Estimates for ideal, clean interfaces

PtAl(111)/SiO₂(001) [P4₁2₁2]
functional: estimated r2SCAN+rVV10
remark: this method failed a lab check: work of separation
separation work: 2.1 J/m²

FeNi₃(100)/Y₂BiO₂(101)
functional: estimated r2SCAN+rVV10
separation work: 1.8 J/m²

IrO₂(110)/Ti₄O₅(001)
functional: estimated r2SCAN+rVV10
separation work: 4.5 J/m²

RhTe(101̄0)/HfN(100)
functional: estimated r2SCAN+rVV10
separation work: 1.6 J/m²

AlTi₄N₃(0001)/Cr(110)
functional: estimated r2SCAN+rVV10
separation work: 4.5 J/m²

BiSe₂(101̄)/PbF₄(001)
functional: estimated r2SCAN+rVV10
separation work: 1.9 J/m²

Nb₃Al₂C(110)/Gd₂BiO₂(101)
functional: estimated r2SCAN+rVV10
separation work: 1.9 J/m²

Pt(001)/Ca-terminated CaTiO₃(010)
functional: estimated r2SCAN+rVV10
remark: this method failed a lab check: a work of adhesion's change between two substrates
ideal work of separation (W_sep): 1.3 J/m²